Estimated by a model fitted to DFT

Compound  Theory  Remark  Work of separation [J/m²]
Rh(100)/CsCl(110) junction  ML-r2SCAN+rVV10  this method failed a lab check: work of separation  0.7
Cmcm CaTi2O4(001) on P6/mmm YB2(10-11)  ML-r2SCAN+rVV10  -  1.7
Y<sub>4</sub>C<sub>5</sub>(100)/ZrRu(110) junction  ML-r2SCAN+rVV10  -  2.1
Ag(110)/HfH<sub>2</sub>(101) junction  ML-r2SCAN+rVV10  -  1.9